Calculated results with some random noise added

According to approximate HSE06, Al on Si's site next to interstitial C in 4H-SiC in P63mc has a transition level (3+/+) below Ec of 3.22 eV.
According to approximate HSE06, a carbon–copper defect pair (C_O–Cuᵢ) in m-hafnium oxide (remark: a level of C_O–Cu_i may be missing) has an E_bind for (C_O-Cuᵢ) (q = 0) formed from C_O (q = -1) + Cuᵢ (q = +1) (positive means attraction) of 1.77 eV.
At the approximate HSE06 level, substitutional carbon on the nitrogen site (C_N) in gallium nitride (GaN) (remark: the host may rearrange around C_N(+3)) shows a transition level (3+/+) above Ev of -0.33 eV.
According to approximate HSE06, a silicon–tungsten defect pair (Si_Hf–W_Hf) in monoclinic ordered Hf₀.₅Zr₀.₅O₂ in Pc (ordered alloy structure) (remark: some electrons of Si_Hf–W_Hf(-3) may be the host's own; some electrons of Si_Hf(-2) may be the host's own) has an E_bind for (Si_Hf-W_Hf) (q = -3) formed from Si_Hf (q = -2) + W_Hf (q = -1) (positive means attraction) of -0.02 eV.
According to approximate HSE06, a magnesium–titanium defect pair (Mg_Al–Ti_Al) in alpha-alumina in R3̄c has a donor level (+/0) below Ec of 8.06 eV.
According to approximate HSE06, a silicon–vacancy defect pair (Si_Sc–Vac_O) in cubic scandium oxide in Ia3̄ has a transition level (−/3−) below Ec of 0.27 eV.
At the approximate HSE06 level, an indium–tin defect pair (In_Si–Sn_Si) in silicon (Si) shows an E_bind for Fermi energy at mid-gap (positive means attraction) of 0.12 eV.
At the approximate HSE06 level, a fluorine–nitrogen defect pair (F_O–N_O) in rutile tin dioxide in P4₂/mnm shows an E_bind for neutral pair from neutral constituents (positive means attraction) of 1.04 eV.